Ca₆Cu₅AuBiP₅ in P6̄2m, hexagonal, 300 K by ML-DFT (r2SCAN) => kL (no isotope scattering) 2.02 W/mK
BaSrMn₂O₆ in P2₁2₁2₁, orthorhombic, 300 K by ML-r2SCAN+U => kL (no isotope scattering) 3.05 W/mK